Estimated by a model fitted to DFT

Formula; Space group; Case; Theory; Result
α-quartz SiO2; -; interstitial C next to interstitial Si; estimated HSE06; binding energy with pair and constituents neutral 4.74 eV
anatase TiO2; -; Ge in place of one Ti atom next to substitutional In on the Ti sublattice; ML-estimated HSE06; binding energy of the pair in charge state -1 0.04 eV
3C-SiC; -; beryllium in place of one silicon atom next to tin in place of one silicon atom; ML-HSE06; binding energy (positive if they attract) (Be_Si(-2) + Sn_Si(0) → Be_Si–Sn_Si(-2)) 0.04 eV
β-Si3N4; -; vacancy of N next to interstitial O; ML-predicted HSE06; equilibrium binding energy at mid-gap 4.08 eV
polar orthorhombic HfO2; Pca21; Lu on Hf's site next to interstitial O; estimated HSE06; complex binding energy for total charge -3 0.07 eV
zinc-blende GaAs; F-43m; Ag on Ga's site next to a vacancy of As; ML-HSE06; neutral-state association energy 2.19 eV
w-AlN; -; Li_Al-Sn_Al pair; estimated HSE06; stabilization energy of the pair in Li_Al(-2) + Sn_Al(+1) → Li_Al–Sn_Al(-1) 1.21 eV
wurtzite ZnO; -; sulfur at an oxygen site beside nitrogen in place of one oxygen atom; ML-estimated HSE06; complex binding energy for total charge +1 0.74 eV
β-Ga2O3; -; substitutional Cd on the Ga sublattice next to a H_i interstitial; ML-HSE06; neutral complex dissociation energy 3.96 eV
In0.5Ga0.5As, with In and Ga in alternate (001) planes (the real alloy is mostly random); -; complex of Mg at a site normally held by In and substitutional Te on the As site at nearest-neighbour separation; ML-HSE06; binding energy evaluated at the conduction band's bottom 0.43 eV
bixbyite Y2O3; -; nearest-neighbor pair of silicon at an yttrium site and substitutional lithium on the yttrium sublattice; estimated HSE06; charge-conserving binding energy for Li_Y(0) + Si_Y(+1) → Li_Y–Si_Y(+1) 1.29 eV
zinc-blende Si0.5Ge0.5; F-43m, No. 216; defect pair of bismuth replacing silicon and vanadium replacing germanium, an ordered alloy; estimated HSE06; complex binding energy (EF at the CBM, energy cost of separating the pair) 0.8 eV
c-BN; -; Fe atom occupying a B site beside a C_N substitution; surrogate HSE06; binding energy (positive if they attract) (C_N(0) + Fe_B(0) → C_N–Fe_B(0)) 1.55 eV
alpha-Al2O3; R-3c; interstitial K atom paired with an interstitial Cu atom at nearest-neighbour distance; ML-estimated HSE06; binding energy of the +2 complex -0.13 eV
zinc-blende GaP; -; complex of one O atom in place of a host P atom and a single Ni interstitial at nearest-neighbour separation; estimated HSE06; fixed-charge binding energy for O_P(+1) + Ni_i(0) → O_P–Ni_i(+1) 0.56 eV
wurtzite beryllium oxide; P6₃mc; pair made of an interstitial N atom and an interstitial vanadium atom; estimated HSE06; complex binding energy (positive if bound) for Nᵢ⁺² + vanadiumᵢ⁺³ → (Nᵢ-vanadiumᵢ)⁺⁵ -2.9 eV
monoclinic ZrO2; -; B on Zr's site next to Re on Zr's site; ML-HSE06; binding energy (attraction positive) for B_Zr(-1) + Re_Zr(+2) → B_Zr–Re_Zr(+1) 0.91 eV
α-GaN; -; Ge at a Ga site next to a Fe interstitial; estimated HSE06; binding energy (positive if they attract) (Ge_Ga(+1) + Fe_i(0) → Ge_Ga–Fe_i(+1)) 0.02 eV
zinc-blende ZnS; F-43m; O_S-Ti_Zn complex; estimated HSE06; binding energy of the 0 complex 0.44 eV
silicon; -; nearest-neighbor pair of an iron interstitial and an extra, interstitial carbon atom; surrogate HSE06; binding energy of the complex formed via C_i(-1) + Fe_i(0) → C_i–Fe_i(-1) 1.47 eV
rutile GeO2; -; Ba on Ge's site next to interstitial N; ML-HSE06; binding energy for E_F pinned at the conduction band's bottom -0.62 eV
bixbyite In2O3; Ia-3; Ca_In-O_i pair; ML-predicted HSE06; energy lowering upon pairing, Ca_In(-1) + O_i(+1) → Ca_In–O_i(0) 1.09 eV
Hf0.5Zr0.5O2 in hafnia's polar orthorhombic form, with Hf and Zr in alternate (001) planes; -; Li_Hf-O_i pair; surrogate HSE06; binding energy (positive if they attract) (Li_Hf(-3) + O_i(0) → Li_Hf–O_i(-3)) 0.81 eV
diamond; -; B_C-Ga_C pair; ML-estimated HSE06; neutral-state association energy 2.39 eV
fluorite CeO2; -; Sc_Ce-Cl_i complex; ML-HSE06; pair binding energy (Sc_Ce(+1) + Cl_i(+1) → Sc_Ce–Cl_i(+2)) 1.22 eV